Output of a DFT surrogate.

## amorphous arsenic-antimony-sulfur (6 at.% As, 5 at.% Sb and 89 at.% S)
ML-r2SCAN+D3 results
remark: a learned potential made the glass
formation energy per atom (ΔE_f): 0.0 eV atom⁻¹